Estimated by a model fitted to DFT

{"formula": "monoclinic HfO2", "sg": "P21/c", "case": "one K atom in an interstitial position and interstitial N side by side", "xc": "ML-estimated HSE06", "remark": "shallow levels aren't counted", "(0/-2) level measured from the valence band maximum [eV]": 3.45}
{"formula": "4H-SiC", "case": "Cl interstitial beside a vacant C site", "xc": "surrogate HSE06", "reaction energy gain for v_C(+1) + Cl_i(+1) → v_C–Cl_i(+2) [eV]": 2.27}